Surrogate-model predictions

[ML-predicted r²SCAN+rVV10] Pnma Sr2Ge(100) on Pbca HfO2(001): ideal work of separation = 1.21 J/m2
[ML-predicted r²SCAN+rVV10] Pnma CoB(210) on P-3m1 Sm2O2Se(01-11) (remark: this method failed a lab check: work of separation): ideal work of separation = 1.23 J/m2
[ML-predicted r²SCAN+rVV10] MoP(101̄1) grown on Ir₃Si₄(100): ideal work of separation = 3.48 J/m2
[ML-predicted r²SCAN+rVV10] ZnO(0001)A grown on V₂O₅(001): ideal work of separation = 0.55 J/m2
[ML-predicted r²SCAN+rVV10] SrCl₂(111) grown on ZnTe(110): ideal work of separation = 0.26 J/m2
[ML-predicted r²SCAN+rVV10] TaAs₂(201̄) grown on MgCu₂(100): ideal work of separation = 2.2 J/m2
[ML-predicted r²SCAN+rVV10] I41md NbAs(103) on I4mm BaSrTi2O6(100) [perovskite (110)] (remark: this method failed a lab check: work of separation): ideal work of separation = 1.01 J/m2
[ML-predicted r²SCAN+rVV10] P-62m Pt2Ge(10-11) on Pmmn Cu3Sn(100): ideal work of separation = 2.51 J/m2